Machine-learning estimates, not calculations

estimated r²SCAN+rVV10 gives Hf3Ge(110) (P4_2/n) grown on Tm(0001) (P6_3/mmc) a work of separation of 3.06 J/m².
estimated r²SCAN+rVV10 predicts that Ru(10-11) (P6_3/mmc) grown on MgBe2N2(0001) (P-3m1) (remark: this method failed a lab check: work of separation) has a work of separation of 2.06 J/m².
estimated r²SCAN+rVV10 predicts that CaWO4(001) with a Tl(0001) overlayer (remark: this method failed a lab check: a work of adhesion's change between two substrates) has a work of separation of 0.36 J/m².
estimated r²SCAN+rVV10 predicts that CuInS2(101) (I-42d) grown on Sr2ZnN2(110) (I4/mmm) has a work of separation of 1.39 J/m².
estimated r²SCAN+rVV10 predicts that Cmcm YGe(111) on Pm-3m ZrRu(100) has a work of separation of 3.46 J/m².
estimated r²SCAN+rVV10 gives NdMg2(110) (Fd-3m) grown on Mo3B2(201) (P4/mbm) a work of separation of 3.16 J/m².
estimated r²SCAN+rVV10 predicts that Pb(111) (Fm-3m) grown on CuSe2(001) (Pnnm) has a work of separation of 1.02 J/m².
estimated r²SCAN+rVV10 predicts that HfSi(210) (Pnma) grown on Ru5Si3(010) (Pbam) has a work of separation of 3.48 J/m².